Machine-learning estimates, not calculations

Crystal; Functional; Remark; Separation work [J/m^2]
Fm-3m Rh2P(110) grown on Fm-3m CaF2(110); ML-estimated r2SCAN+rVV10; this method failed a lab check: work of separation; 0.79